Surrogate-model predictions

HfO2 in Pca21, Lu on Hf's site next to Mg on Hf's site
functional: surrogate HSE06
remark: shallow levels aren't counted
-1/-3 level relative to the VBM: 1.57 eV

4H-SiC in P63mc, one Ge atom in place of a host Si atom as a nearest neighbour of the I_Si substitutional defect
functional: ML-predicted HSE06
remark: shallow levels aren't counted
+2/+1 thermodynamic level below the CBM: 1.84 eV

α-Al2O3 in R-3c, C on Al's site next to interstitial vanadium (V, which isn't a vacancy)
functional: estimated HSE
pair binding energy (neutral pair from neutral constituents, energy cost of separating the pair): 5.22 eV

Hf0.5Zr0.5O2 in hafnia's polar orthorhombic form, with Hf and Zr in alternate (001) planes, one Ge atom in place of a host Hf atom and one Li atom in place of a host Zr atom on neighbouring sites
functional: ML-predicted HSE06
remark: shallow levels aren't counted
E_C − ε(+1/0): 4.85 eV